Estimated by a model fitted to DFT

rhombohedral LaAlO3 [R-3c], first-neighbour pair formed by C at a site normally held by O and Ta substituting for La
functional: ML-predicted HSE06
binding energy (positive if they attract) (C_O(+6) + Ta_La(+2) → C_O–Ta_La(+8)): -0.8 eV

La2O3 [P-3m1], Lu hopping via vacancies, hexagonal, on La's site, paired with a vacancy of La, charge -3
functional: ML-estimated r2SCAN
migration energy: 1.88 eV

quartz-type GeO2, P replacing a Ge atom beside Cl substituting for O
functional: surrogate HSE06
fixed-charge binding energy (q = +2): -1 eV

4H-SiC, first-neighbour pair formed by interstitial Mn and an empty Si lattice site
functional: ML-estimated HSE06
energy gain upon v_Si(0) + Mn_i(+2) → v_Si–Mn_i(+2): 3.66 eV

YF3 [Pnma], La migration by the interstitial mechanism, orthorhombic, charge +3
functional: surrogate HSE06
migration barrier: 2.03 eV

CuAu-I ordered InGaAs2 [P-4m2], Mn_In-Ga_i complex, an ordered alloy
functional: ML-predicted HSE06
binding energy (positive if they attract) (Mn_In(-1) + Ga_i(+1) → Mn_In–Ga_i(0)): 1.04 eV

ZrO2 [P42/nmc], B interstitial, q = +1, tetragonal
functional: ML-predicted HSE06
migration barrier: 1.33 eV

InGaZnO4 [P2/m], one S atom in place of a host O atom and the Fe_i defect on neighbouring sites, an ordered alloy
functional: surrogate HSE06
remark: shallow levels aren't counted
location of ε(+4/+3) above the valence band edge: 0.46 eV